# Machine-learning estimates for possibly hypothetical materials

Within an ML model of a learned potential, a-(MgO)₀.₄₅₈(SiO₂)₀.₃₄₄(TiO₂)₀.₁₅₆(Y₂O₃)₀.₀₄₂ is found to have a mass density of 3.17 g/cc.
Within ML-r²SCAN with HSE06 band edges, a Cd-site vacancy in monoclinic CdPb₂S₃ [Cc, monoclinic] (at the chemical potential limit most favorable to the defect) (remark: further charges may be stable) is found to have a defect formation enthalpy with the Fermi energy at midgap of 0.38 eV.
TaV3FeO11 [Pna21] was studied in ML-r²SCAN+U, where its mh* equals 22.7 m_0.
Within ML-r2SCAN, orthorhombic AsInN₄Zn₂ [Pmn2₁, orthorhombic] is found to have a mh* of 1.22 m_0.